Neural-network predictions for known or invented materials.

We ran ML-r²SCAN+rVV10 on a film of yttrium monosilicide (001) [Cmcm] on strontium disulfide (001) [I4/mcm], lattice match 2 (remark: this method failed a lab check) and found that its work of separation is 2.2 J/m².

When single-layer molybdenum disulfide contacted by thallium(0001) is calculated with ML-r²SCAN+rVV10, the unrelaxed work of separation is 0.5 J/m².

When the silver niobate/lead titanate interface (substrate: BaSnO3(001)) is calculated with an ML model of a dielectric-dependent hybrid+SOC (remark: this method failed a lab check), the hole barrier from the first layer into the second is -0.2 eV.

When monolayer Bi2Te3 on ZrSiTe is calculated with ML-r²SCAN+rVV10 with HSE06 band edges (remark: this method failed a lab check), the electron barrier is -0.1 eV.

When the (110) surface plane of Ba4InNbO8 (#65) is calculated with ML-r2SCAN meta-GGA, the surface energy is 0.9 J/m2.

When La6CuAl (I4/mmm) is calculated with ML-r2SCAN meta-GGA, the formation energy is -0.1 eV/atom.

When a tin/zinc oxide (000-1) stack is calculated with ML-r2SCAN meta-GGA, the interface energy is 0.7 J/m².

We ran ML-r2SCAN meta-GGA on Ag2Sb4O11 (#167) and found that its mean lattice thermal conductivity with one isotope of each element at 300 K by the Boltzmann equation in r2SCAN is 1.9 W/(m K).

When RbBaNbSn2S6 (C2/c) is calculated with ML-r2SCAN meta-GGA, the electronic permittivity by r2SCAN is 6.3.

We ran ML-r²SCAN+rVV10 on the (010) surface plane of SnO(SeO3) (#33) and found that its ionization potential is 7.6 eV.

We ran ML-r2SCAN meta-GGA on the (100) surface of Ba2GeO3 (Pm) and found that its ionization potential is 3.2 eV.

When hafnium(0001) on orthorhombic perovskite-structured yttrium orthoaluminate (010) is calculated with ML-r²SCAN+rVV10 with HSE06 band edges, the electron barrier is 3.1 eV.

We ran ML-r2SCAN meta-GGA on Ta2Ga3 (Pbcn) and found that its estimated band gap is 0.0 eV.

We ran ML-r2SCAN meta-GGA on TiS2 (#205) (remark: without LO-TO splitting) and found that its highest zone-center phonon is 383 cm-1.

We ran ML-HSE06+SOC on the In0.6875Ga0.3125As0.625P0.375/In0.75Al0.25As0.25P0.75 interface (substrate: InP(001)) (remark: this method failed a lab check) and found that its electron barrier from the first layer into the second is 0.4 eV.

We ran ML-r²SCAN with HSE06's shift on amorphous Sb21Ge24S55 (remark: a learned potential made the glass; this method failed a lab check) and found that its estimated Tauc gap is 1.4 eV.

We ran ML-r2SCAN meta-GGA on S as a dilute alloying solute in fcc Pd and found that its heat of solution from its element is 0.3 eV.

When an amorphous SiO2/HfO2 stack with an oxide layer whose cations are 75% yttrium and 25% carbon is calculated with ML-r2SCAN meta-GGA (remark: a learned potential made the glass; this method failed a lab check; the HfO2 is largely crystalline), the threshold shift is -0.39 V.

We ran ML-r2SCAN meta-GGA on Ga24Al7BN32 (#1) and found that its bulk modulus is 199 GPa.

We ran ML-HSE06 hybrid DFT on EuPd2Sb2 (P4/nmm) and found that its estimated band gap is 0.0 eV.

We ran ML-HSE06 hybrid DFT on the (001) surface of Sr2MnMoO6 (P21/c) (from the bulk band edges) and found that its ionization potential is 3.7 eV.

We ran ML-r2SCAN meta-GGA on Pb3AuSbS5 (#8) and found that its formation energy is -0.4 eV/atom.

We ran ML-r2SCAN meta-GGA on YTe on AlGaN2(0001) and found that its interface energy is 0.5 J/m².

When amorphous tantalum hafnium oxynitride (Ta0.74Hf0.26O1.608N0.508) is calculated with ML-r²SCAN+rVV10 (remark: a learned potential made the glass), the Young's modulus is 130 GPa.

We ran ML-HSE06+SOC on the In0.1875Ga0.8125As/In0.625Al0.375P interface (substrate: InAs(001)) (remark: this method failed a lab check) and found that its electron barrier from the first layer into the second is 0.8 eV.

When a film of germanium telluride (11-20) [R3m] on HZO(102) [P2_1] [ferroelectric hafnia (210)] is calculated with ML-r²SCAN+rVV10 (remark: this method failed a lab check), the work of separation is 0.8 J/m².

We ran ML-r2SCAN meta-GGA on Bi as a dilute alloying solute in bcc W and found that its heat of solution from its element is 4.0 eV.

We ran ML-r2SCAN meta-GGA on Zn3SnTe4 (I-42m) (remark: without LO-TO splitting) and found that its highest zone-center phonon is 176 cm-1.

We ran ML-r²SCAN+rVV10 on amorphous Si45P21Al18B16 oxide (remark: a learned potential made the glass) and found that its density is 2.3 g/cm³.

We ran ML-HSE06 hybrid DFT on amorphous silicon tantalum oxynitride (Si0.7Ta0.3O1.075N0.717) (remark: a learned potential made the glass) and found that its estimated gap with tail states is 3.2 eV.

When Cmcm Sr3Sn2O7(100) on Fm-3m GeTe(100) is calculated with ML-r²SCAN+rVV10 with HSE06 band edges, the valence offset (film less substrate) is -3.6 eV.

We ran ML-r2SCAN meta-GGA on W3Sn2S2 (#166) and found that its estimated band gap is 0.0 eV.